Surrogate-model predictions

Formula; Space group; System; Method; Remark; Result
cubic Sc2O3; Ia-3; complex of I at an O site and a vacant Sc site; surrogate HSE06; shallow levels aren't counted; +3/+2 thermodynamic level (from VBM) 0.47 eV
α-Al2O3; -; Ga occupying one Al site with Cr at an interstitial site as its nearest neighbour; ML-estimated HSE06; -; binding energy (positive if they attract) (Ga_Al(-2) + Cr_i(0) → Ga_Al–Cr_i(-2)) 1.07 eV
AlAs; -; Zr_Al with a neighbouring V_Al with charge -2, zinc-blende; ML-predicted r2SCAN; -; migration barrier 1.97 eV
4H-SiC; P63mc; I_C substitutional defect and one Fe atom in an interstitial position on neighbouring sites; ML-HSE06; shallow levels aren't counted; thermodynamic charge transition level (+4/+3) from the valence band 0.41 eV
germanium; -; one In atom in place of a host Ge atom and a single Mg atom replacing Ge on neighbouring sites; estimated HSE06; -; equilibrium binding energy at the valence band's top 0.11 eV
alpha-quartz SiO2; P3221; Al atom occupying a Si site paired with Li in place of one Si atom; ML-HSE06; -; binding energy at E_F = the valence band's top 1.64 eV
bulk 2H-WS2; -; hafnium on the tungsten site paired with a manganese atom at an interstitial site; estimated HSE06; shallow levels aren't counted; ε(+1/0) measured down from the conduction band edge 1.49 eV
monoclinic ZrO2; -; one Nb atom in place of a host Zr atom as a nearest neighbour of a single Nb atom replacing Zr; estimated HSE06; -; complex binding energy with E_F at the host's own trapped hole's level -0.08 eV
HfO2; Pca21; C on Hf's site next to interstitial Ni; ML-predicted HSE06; -; binding energy of the 0 complex 2.1 eV
diamond cubic Si; -; platinum at a silicon site paired with interstitial chromium; ML-estimated HSE06; shallow levels aren't counted; (+1/0) level measured from the valence band maximum 0.36 eV
zinc-blende GaAs; F-43m; Se_As-V_Ga pair; ML-predicted HSE06; -; binding energy associated with Se_As(+1) + v_Ga(-3) → Se_As–v_Ga(-2) 1.41 eV
beta-Si3N4; -; Sn_Si-V_N complex; estimated HSE06; -; defect-pair binding energy for Sn_Si(0) + v_N(+3) → Sn_Si–v_N(+3) 0.86 eV
ZnTe; -; Fe_int in charge state 0, zinc-blende; ML-estimated r2SCAN; -; migration barrier 0.52 eV
bulk 2H-MoS2; -; extra Fe atom between lattice sites adjacent to the K_i defect; surrogate HSE06; -; energy gain upon Fe_i(+1) + K_i(+1) → Fe_i–K_i(+2) -0.31 eV
InGaZnO4; P2/m; Al_Ga-P_In complex, an ordered alloy; estimated HSE06; shallow levels aren't counted; transition level above valence band (+2/0) 2.79 eV
BN; P63/mmc; 0 state of N-site Se with an adjacent N vacancy, hexagonal; ML-r2SCAN; -; kinetic barrier to long-range diffusion 5.93 eV
bixbyite In2O3; -; Sc substituting for In next to a single La atom replacing In; surrogate HSE06; -; pair binding energy (La_In(0) + Sc_In(0) → La_In–Sc_In(0)) 0.1 eV
cubic diamond (C); -; complex of Ti replacing a C atom and a F interstitial; surrogate HSE06; -; complex binding energy with E_F at the conduction band's bottom 0.6 eV
wurtzite GaN; -; As-on-Ga substitution next to a single I atom replacing N; ML-HSE06; shallow levels aren't counted; transition level above valence band (+4/+2) 1.26 eV
hafnon, HfSiO4; -; Al on Si's site next to interstitial Cu; ML-HSE06; -; fixed-charge binding energy for Al_Si(0) + Cu_i(+2) → Al_Si–Cu_i(+2) 1.37 eV
A-type La2O3; -; N_O-Si_La pair; ML-HSE06; shallow levels aren't counted; +8/+6 transition level relative to the CBM (downward) 4.8 eV
zinc-blende CdTe; -; nearest-neighbour pair of interstitial Cd and S at a site normally held by Te; estimated HSE06; shallow levels aren't counted; charge transition level (+2/0) below the conduction band minimum 0.19 eV
zinc-blende GaP; -; Nb_Ga-Se_P pair; ML-HSE06; -; binding energy when E_F lies at the conduction band's bottom 0.8 eV
YF3; Pnma; migration of interstitial Sb, orthorhombic, charge -1; ML-estimated HSE06; -; long-range migration barrier 0.6 eV